Properties predicted by machine learning for possibly hypothetical materials (not first-principles results).

non-crystalline yttrium titanium silicon scandium oxide (Y0.41Ti0.37Si0.14Sc0.08O1.755) | ML-DFT-r2SCAN (remark: a learned potential made the glass) | formation energy per atom (ΔE_f): -3.34 eV/atom
C3H10NO3P (P21, monoclinic) | ML-r2SCAN+rVV10 | predicted energy gap: 6.24 eV
SrCa2Lu2O6 (Cmce), (010) surface | ML-DFT-r2SCAN | VBM depth below vacuum: 4.32 eV
Ge1 S6 Sn8 (Pmn21, orthorhombic) | ML-DFT-HSE06 | predicted energy gap: 0.77 eV